Predictions of a model fitted to DFT (not first-principles results):

When PSi₂Ti₅ (space group I4/mcm) is calculated with ML-DFT-r2SCAN, the estimated electronic band gap is 0.00 eV. When a stack with a mixed oxide of lutetium (75%) and gallium (25%) between amorphous SiO₂ and amorphous HfO₂ is calculated with ML-DFT-r2SCAN (remark: a learned potential made the glass; this method failed a lab check; the HfO2 is largely crystalline), the threshold-voltage change (ΔVTH) is -0.171 V.